Compound & Symmetry & System & Method & Remark & Result \\
\hline
film of Ag(111) on Al-terminated Nb$_{2}$AlC(0001) (211 MAX structure) & - & - & ML-r²SCAN+rVV10 & this method failed a lab check & work of separation W$_{sep}$ 2.64 J/m2 \\
Pm-3m NbRh3(100) on Pbam Y4C5(010) & - & - & ML-r²SCAN+rVV10 & this method failed a lab check & work of separation W$_{sep}$ 3.47 J/m2 \\
SrCuSbOSe2 & P21/m & V on Cu's site, in the growth that favours it most & ML-r²SCAN with HSE06 band edges & further charges may be stable & defect formation energy with E$_{F}$ halfway between the VBM and CBM 3.37 eV \\
Sc$_{2}$Mn$_{7}$FeCo$_{3}$Pd$_{4}$ & Imma, No. 74 & - & ML-DFT-r2SCAN & - & compression modulus 125 GPa \\
Ag6Si2Te7 & C2 & - & ML-DFT-r2SCAN & - & compression modulus 40.5 GPa \\
Cs$_{2}$Rb$_{11}$Ag$_{2}$P$_{5}$ & P6$_{3}$/mmc, No. 194 & - & ML-DFT-HSE06 & - & predicted band gap 0.98 eV \\
Im-3m Ta(100) on Fm-3m BaF2(111) & - & - & ML-r²SCAN+rVV10 with HSE06 band edges & this method failed a lab check & n-type Schottky barrier 1.70 eV \\
Hf$_{2}$Ti$_{5}$Tl$_{4}$VGa$_{4}$ & I4/mmm, No. 139 & - & ML-DFT-r2SCAN & - & heat of formation -0.26 eV per atom \\
IrPt7 & Fm-3m & (111) surface & ML-RPBE & - & energy of sulfur adsorption with the revised Perdew–Burke–Ernzerhof (RPBE) functional -1.66 eV \\
Mn5CdSb3 & P4/nmm & (100) surface & ML-DFT-r2SCAN & - & E$_{vac}$ − E$_{F}$ 4.26 eV \\
ZnAlRhO$_{4}$ & Imma, No. 74 & - & ML-DFT-r2SCAN & - & effective hole mass 2.24 m_e \\
Rb$_{3}$K(TeO$_{3}$)$_{2}$ & P$\bar{3}$m1, No. 164 & (0001) surface plane, from the bulk band edges & ML-DFT-HSE06 & - & ionization potential (IP) 4.73 eV \\